Machine-learning estimates for known or invented materials

[ML-r2SCAN meta-GGA] potassium bismuth oxide K3BiO4 (P42/mnm, #136): elastic constant C12 = 31 GPa
[ML-r2SCAN meta-GGA] intermetallic Mg3Zn (Pm-3n, #223): elastic constant C12 = 30 GPa
[ML-r²SCAN+rVV10] LiAlSiS4 (Pc): elastic constant C12 = 19 GPa
[ML-r2SCAN meta-GGA] lanthanum tantalum palladium germanide La2Ta3PdGe4 (P-4m2, #115): elastic constant C12 = 101 GPa
[ML-r2SCAN meta-GGA] Sr24ThIn6Ge6 (C2/m): elastic constant C12 = 15 GPa
[ML-r²SCAN+rVV10] AgC2Se2O6F6 (P-1, #2): elastic constant C12 = 12 GPa
[ML-r²SCAN+rVV10] FrLiCl2 (Cmcm): elastic constant C12 = 15 GPa
[ML-r2SCAN meta-GGA] intermetallic LaScMg6 (P4/mmm, #123): elastic constant C12 = 25 GPa
[ML-r2SCAN meta-GGA] intermetallic ZrNiRhRu (Pmmm, #47): elastic constant C12 = 182 GPa
[ML-r²SCAN+U] CuCrP2O7 (C2, #5): elastic constant C12 = 85 GPa
[ML-r2SCAN meta-GGA] barium magnesium iridium oxide Ba7MgIr2O12 (I-42m, #121): elastic constant C12 = 71 GPa
[ML-r2SCAN meta-GGA] intermetallic LaRhIrGa2 (P4/nmm, #129): elastic constant C12 = 100 GPa
[ML-r2SCAN meta-GGA] CaIrCuGe2 (I-4m2): elastic constant C12 = 57 GPa
[ML-r2SCAN meta-GGA] hafnium cobalt gallium germanide Hf3CoGa3Ge2 (P-62m, #189): elastic constant C12 = 108 GPa
[ML-r²SCAN+U] Ba2Bi3HAs6O22 (P-1, #2): elastic constant C12 = 27 GPa
[ML-r2SCAN meta-GGA] magnesium nickel arsenide MgNi5As2 (I4/mmm, #139): elastic constant C12 = 82 GPa